1. Ir3In8Nb6Sc6O18 in P6/mmm, V_Ir (q = 0), Ir-rich: ML-DFT (r2SCAN) unrelaxed formation energy 1.69 eV